Estimates for ideal, clean interfaces

{"compound": "Cu₂O(111) (Pn3̄m) on a Mg₃Nb₆O₁₁(0001) (P3̄m1) substrate", "method": "ML-r2SCAN+rVV10", "W_sep [J/m2]": 1.58}
{"compound": "CaSe(100) (Fm3̄m) on a Cu₂HgSiSe₄(010) (Pmn2₁) substrate", "method": "ML-r2SCAN+rVV10", "W_sep [J/m2]": 0.38}